Output of a DFT surrogate for real and hypothetical materials (not calculations)

With ML-r2SCAN+rVV10, we obtain for MnN₂O₅ (P1̄) a V/N of 12.1 A^3/atom.